YHo3Pd3Au11 [P4/mmm] was studied in ML-r²SCAN, where its shear wave velocity equals 1.57 km s⁻¹.
Within ML-r²SCAN, Ba2Ag5GaAl4 [Amm2, #38] is found to have a shear wave velocity of 2.28 km s⁻¹.
Within ML-r²SCAN, Zr5ScInSb2Ir2 [P1, #1] is found to have a shear wave velocity of 2.52 km s⁻¹.
MgFeIr3Be [P-6m2, #187] was studied in ML-r²SCAN, where its shear wave velocity equals 2.57 km s⁻¹.
CaZn4Ge2 [P2/m] was studied in ML-r²SCAN, where its shear wave velocity equals 2.26 km s⁻¹.
Ca2YNi9 [R-3m, #166] was studied in ML-r²SCAN, where its shear wave velocity equals 2.89 km s⁻¹.
Within ML-r²SCAN, Ba9Al2Ni12Ru4 [R3m, #160] is found to have a shear wave velocity of 1.61 km s⁻¹.
Within ML-r²SCAN, SrCa2Cu7Mo [Fmm2, #42] is found to have a shear wave velocity of 2.25 km s⁻¹.